- Mn3 Nb1 P5 Ti1 (P-6m2, no. 187): ML-r2SCAN+rVV10 magnetic moment 0.001 μ_B/atom